Estimated by a model fitted to DFT

Q: What does ML-r2SCAN+rVV10 give for I4/mmm La2BiO2(101) deposited on Pnma SrCaGe(101) (remark: this method failed a lab check: work of separation)?
A: The work of separation is 1.35 J/m².

Q: What does ML-r2SCAN+rVV10 give for Cmcm YGe3(010) deposited on I4/m Zr5Te4(110)?
A: The work of separation is 1.51 J/m².